Calculated results with some random noise added

compound	symmetry	case	theory	remark	result
h-BN	P63/mmc, No. 194	pair made of a beryllium atom occupying a boron lattice site and a beryllium atom occupying a boron lattice site	approximate HSE	-	E_bind for (Be(B)-Be(B))^× from Be(B)^× + Be(B)^× (energy released on pairing) 0.49 eV
zinc-blende GaP	F-43m	Cd on Ga's site next to Te on P's site	approximate HSE	-	E_bind for (Cd(Ga)-Te(P))^× from Cd(Ga)′ + Te(P)^• (energy released on pairing) 0.33 eV
2H-WSe2	P63/mmc, No. 194	pair made of a molybdenum atom occupying a tungsten lattice site and an oxygen atom occupying a selenium lattice site	approximate HSE	-	E_bind for neutral pair from neutral constituents (energy released on pairing) -0.2 eV
4H-SiC	-	pair made of a boron atom occupying a carbon lattice site and the carbon self-interstitial	approximate HSE	-	E_bind for (B(C)-C(i))′ from B(C)′ + C(i)^× (energy released on pairing) 0.66 eV
sinoite (Si2N2O)	-	pair made of a hydrogen interstitial and a hydrogen interstitial	approximate HSE	-	E_bind for (H(i)-H(i))^•• from H(i)^• + H(i)^• (energy released on pairing) -0.63 eV
corundum (Al2O3)	-	pair made of a fluorine atom occupying an oxygen lattice site and a lanthanum atom occupying an aluminum lattice site	approximate HSE	the host may rearrange around F_O–La_Al(+3)	E_bind for (F(O)-La(Al))^••• from F(O)^• + La(Al)^•• (energy released on pairing) -0.14 eV
hafnon (HfSiO4)	-	pair made of an aluminum atom occupying a silicon lattice site and a boron atom occupying a silicon lattice site	approximate HSE	Al_Si–B_Si can rearrange into a lower defect	E_bind for (Al(Si)-B(Si))^× from Al(Si)′ + B(Si)^• (energy released on pairing) 0.24 eV
HfZrO4	Pc, No. 7	pair made of a magnesium atom occupying a hafnium lattice site and a magnesium atom occupying a hafnium lattice site, ordered alloy phase	approximate HSE	the host may rearrange around Mg_Hf–Mg_Hf(0); the host may rearrange around Mg_Hf(0)	E_bind for (Mg(Hf)-Mg(Hf))^× from Mg(Hf)^× + Mg(Hf)^× (energy released on pairing) 2.06 eV
α-quartz SiO2	P3221, No. 154	pair made of an arsenic atom occupying a silicon lattice site and a hydrogen interstitial	approximate HSE	-	E_bind for (As(Si)-H(i))^× from As(Si)′ + H(i)^• (energy released on pairing) 3.87 eV
β-Ga2O3	C2/m, No. 12	pair made of a gallium vacancy defect and a hydrogen interstitial	approximate HSE	v_Ga–H_i can rearrange into a lower defect; the host may rearrange around v_Ga(-2); v_Ga can rearrange into a lower defect	E_bind for (Vac(Ga)-H(i))′ from Vac(Ga)′′ + H(i)^• (energy released on pairing) 2.37 eV
monoclinic ZrO2	-	pair made of a chlorine atom occupying an oxygen lattice site and a scandium atom occupying a zirconium lattice site	approximate HSE	-	E_bind for (Cl(O)-Sc(Zr))^× from Cl(O)^• + Sc(Zr)′ (energy released on pairing) 0.31 eV
B1 MgO	-	pair made of a boron atom occupying a magnesium lattice site and a gallium atom occupying a magnesium lattice site	approximate HSE	B_Mg–Ga_Mg(-3) has rearranged away from the named sites; the host may rearrange around B_Mg–Ga_Mg(-3); some electrons of B_Mg–Ga_Mg(-3) may be the host's own; some electrons of B_Mg(-2) may be the host's own	E_bind for (B(Mg)-Ga(Mg))′′′ from B(Mg)′′ + Ga(Mg)′ (energy released on pairing) 1.56 eV
bromellite (BeO)	-	pair made of a boron atom occupying a beryllium lattice site and a fluorine atom occupying an oxygen lattice site	approximate HSE	B_Be–F_O can rearrange into a lower defect	E_bind for (B(Be)-F(O))^• from B(Be)^× + F(O)^• (energy released on pairing) 0.96 eV
rutile GeO2	-	pair made of a nitrogen atom occupying an oxygen lattice site and a silicon atom occupying a germanium lattice site	approximate HSE	-	E_bind for EF = Ev + Eg/2 (energy released on pairing) 0.41 eV
diamond cubic Si	-	pair made of substitutional bismuth and substitutional carbon	approximate HSE	-	E_bind for p-type limit, EF = Ev (energy released on pairing) 0.26 eV
HfO2	Pca21, No. 29	pair made of a fluorine atom occupying an oxygen lattice site and a strontium atom occupying a hafnium lattice site	approximate HSE	the host may rearrange around F_O–Sr_Hf(+2); the host may rearrange around Sr_Hf(+1)	E_bind for (F(O)-Sr(Hf))^•• from F(O)^• + Sr(Hf)^• (energy released on pairing) 0.56 eV
InGaZnO4	P2/m, No. 10	pair made of a tin atom occupying a gallium lattice site and an indium vacancy defect, ordered alloy phase	approximate HSE	Sn_Ga–v_In(+2) can rearrange into a lower defect; the host may rearrange around Sn_Ga–v_In(+2); a lower state of Sn_Ga–v_In(+2) may be missing; Sn_Ga–v_In can rearrange into a lower defect; the host may rearrange around v_In(0)	E_bind for (Sn(Ga)-Vac(In))^•• from Sn(Ga)^• + Vac(In)^× + h⁺ (energy released on pairing) 0.72 eV
B4 ZnO	-	pair made of an aluminum atom occupying a zinc lattice site and a hydrogen interstitial	approximate HSE	-	E_bind for EF = Ev + Eg/2 (energy released on pairing) -0.58 eV
hexagonal GaN	-	pair made of a calcium atom occupying a gallium lattice site and an indium atom occupying a gallium lattice site	approximate HSE	-	E_bind for p-type limit, EF = Ev (energy released on pairing) 0.27 eV
diamond (C)	-	pair made of substitutional aluminum and substitutional oxygen	approximate HSE	-	E_bind for (Al(C)-O(C))^× from Al(C)′ + O(C)^• (energy released on pairing) 4.48 eV
hexagonal La2O3	P-3m1	Si on La's site next to a vacancy of O	approximate HSE	-	E_bind for (Si(La)-Vac(O))^•• from Si(La)^• + Vac(O)^• (energy released on pairing) 0.24 eV
ZB GaAs	-	pair made of a boron atom occupying a gallium lattice site and a selenium atom occupying an arsenic lattice site	approximate HSE	-	E_bind for neutral pair from neutral constituents (energy released on pairing) -0.33 eV
ZrSiO4	I41/amd	La on Zr's site next to La on Zr's site	approximate HSE	-	E_bind for (La(Zr)-La(Zr))^× from La(Zr)^× + La(Zr)^× (energy released on pairing) -0.25 eV
bixbyite In2O3	Ia-3	Ge on In's site next to interstitial F	approximate HSE	Ge_In–F_i can rearrange into a lower defect; F_i can rearrange into a lower defect	E_bind for (Ge(In)-F(i))^• from Ge(In)^• + F(i)^× (energy released on pairing) 0.81 eV
rhombohedral LaAlO3	-	pair made of a silicon atom occupying an aluminum lattice site and an oxygen vacancy defect	approximate HSE	-	E_bind for (Si(Al)-Vac(O))^••• from Si(Al)^• + Vac(O)^•• (energy released on pairing) -0.22 eV
wurtzite AlN	P63mc, No. 186	pair made of a zinc atom occupying an aluminum lattice site and an aluminum vacancy defect	approximate HSE	Zn_Al–v_Al can rearrange into a lower defect; v_Al can rearrange into a lower defect	E_bind for (Zn(Al)-Vac(Al))^× from Zn(Al)′ + Vac(Al)^• (energy released on pairing) 0.96 eV